ML estimates for materials that may not exist (not first-principles results).

[ML-r2SCAN+rVV10] rhombohedral Cs3TaTeSe3 in R3m: VB1–VB2 splitting = 0.00 eV
[ML-r2SCAN+rVV10] MgSb2Te4 in Cmcm: VB1–VB2 splitting = 0.11 eV